Machine-learning estimates for possibly hypothetical materials (not calculations).

Calculations on Ta4Rh5In (P4/mmm) with ML-r2SCAN yield a formation energy of -0.50 eV/atom.

Calculations on InAlAs2(110) covered by YH2 with ML-r2SCAN with HSE06 band edges (remark: this method failed a lab check) yield an n-SBH of 0.26 eV.

With ML-HSE06, we obtain for the (31-2) surface of NiMg4O8 (C2/m) (from the bulk band edges) a VBM depth below vacuum of 7.22 eV.

With ML-r2SCAN+rVV10 with HSE06 band edges, we obtain for the Pd(110)–GeSe monolayer interface (remark: this method failed a lab check) an n-SBH of 1.00 eV.

With ML-HSE06, we obtain for K2Mn3Cl8 (C2/m) an ion-clamped dielectric constant of 2.63.

Calculations on AlSiOxNy glass (Al:Si = 86:14, O:N = 81:19) with ML-r2SCAN with HSE06's shift (remark: a learned potential made the glass; this method failed a lab check) yield an estimated band gap energy by the Tauc method of 5.11 eV.

With ML-r2SCAN, we obtain for Sr2Dy2Ge2O (I4/mmm) (remark: 4f levels left out) an estimated energy band gap of 0.00 eV.

With ML-HSE06, we obtain for Pd3Hg5S (P2/m) an estimated energy band gap of 0.00 eV.

With ML-r2SCAN, we obtain for Li8TbSm7Si7Ge (C2/m) a formation energy of -0.66 eV/atom.

Calculations on a TaIrHg(0 0 1) slab (Cmcm) with ML-LDA yield an electron work function of 4.74 eV.

With ML-r2SCAN, we obtain for Nb2RhC (P63/mmc) a formation energy of -0.51 eV/atom.

Calculations on BaY4Al5 (P4/mmm) with ML-r2SCAN yield a formation energy of -0.36 eV/atom.

With ML-r2SCAN+rVV10, we obtain for a B10H4S4Pb(1 0 1) slab (P-1) (from the bulk band edges) a VBM depth below vacuum of 6.08 eV.

With ML-r2SCAN+rVV10 with HSE06 band edges, we obtain for Pm-3m TiRu(110) on a P-3m1 CaMg2N2(10-11) substrate (remark: this method failed a lab check) an n-SBH of 1.61 eV.

With ML-r2SCAN+rVV10, we obtain for monolayer PtSe2 on Cr(110) an unrelaxed W_sep of 2.25 J m⁻².

With ML-r2SCAN+rVV10, we obtain for Tl(0001) deposited on Ni2Si(101) (remark: this method failed a lab check) an ideal work of separation (W_sep) of 1.72 J m⁻².